Estimates for ideal, clean interfaces

We ran surrogate r2SCAN+rVV10 on Cu3AsS4(010) [Pmn21] on top of CuRhO2(01-12) [R-3m] and found that its W_sep is 1.5 J/m^2. We ran surrogate r2SCAN+rVV10 on Pnma LaAsTe(001) on Fm-3m BaF2(111) and found that its W_sep is 0.7 J/m^2.